Estimates, from a fitted model

Table. ML-estimated bandgap [eV].
Cu0.288Ga0.032Bi2Se3, 0.70
BaCoOSe, 1.27
Hg0.2Mg0.8S, 2.98
Cl2 Sb8 Te11, 0.54
CaMgSO, 4.82
Sn0.92Ge0.08Te, 0.25
Eu0.97Ce0.03As3S9 (C2221), 1.73
As2 Ge2 Mg1 O12 Sr2, 4.98
AuCl1.2F1.8, 2.21
Rb5Li6(BiS2)11, 0.90
Hg7.5As3.9P0.1Cl6, 1.81
C3 Ga4, 1.57
K3Tb0.9Gd0.1P2O8, 7.14
Ba3 P4 S16 Sc2, 2.90
La4SnCu6Ge3O8, 1.75
Cs0.58Rb0.42SnI3, 1.40
Sb2Te1.4O0.6S, 0.72
GdSbSe2O, 0.83
Al1 Li1 S2, 4.84
Bi2 Cl1 In1 O4, 2.40
Cs1 P1 Se2, 2.05
La0.19Eu1.81O3 (C2/m), 3.93
MnPbClO4, 2.10
ZrS1.92Se0.08, 1.74
As8 Ba2 Si5, 1.19
Ni1 O6 Os1 Sr2, 0.62
YPd0.9Pt0.1Sb, 0.20
Br4 O4 Si1 Sr4, 5.40
Ag1 Bi3 Se5, 0.38
F10 K1 Sb3, 5.15
GeTe0.94S0.06, 0.68
K2Al3AgS6, 3.40